ML-r2SCAN+rVV10 gives HfAlON glass (23.9 at.% Hf, 15.3 at.% Al, 41.4 at.% O and 19.5 at.% N) (remark: a learned potential made the glass) a formation energy of -2.86 eV/atom.
ML-r2SCAN+rVV10 gives hafnium aluminum tantalum oxide glass (Hf₀.₇₇Al₀.₁₈Ta₀.₀₅O₁.₉₃₅) (remark: a learned potential made the glass) a formation energy of -3.62 eV/atom.
ML-DFT (r2SCAN) gives amorphous P72Zr15Hf13 (remark: a learned potential made the glass) a formation energy of -0.70 eV/atom.
ML-r2SCAN+rVV10 predicts that zirconium aluminum tantalum oxide glass (Al/(Zr+Al+Ta) = 0.41, Ta/(Zr+Al+Ta) = 0.16) (remark: a learned potential made the glass) has a formation energy of -3.38 eV/atom.
ML-r2SCAN+rVV10 predicts that amorphous Zr47Al31Hf11Y11 oxynitride with 5% N (remark: a learned potential made the glass) has a formation energy of -3.46 eV/atom.
ML-r2SCAN+rVV10 predicts that Se-Ta-As glass (28 at.% Ta and 8 at.% As, balance Se) (remark: a learned potential made the glass) has a formation energy of -0.72 eV/atom.
ML-r2SCAN+rVV10 gives silicon tantalum aluminum titanium oxide glass (Ta/(Si+Ta+Al+Ti) = 0.28, Al/(Si+Ta+Al+Ti) = 0.16, Ti/(Si+Ta+Al+Ti) = 0.04) (remark: a learned potential made the glass) a formation energy of -2.99 eV/atom.
ML-r2SCAN+rVV10 predicts that zinc lanthanum oxide glass (Zn₀.₈₁La₀.₁₉O₁.₀₉₅) (remark: a learned potential made the glass) has a formation energy of -2.01 eV/atom.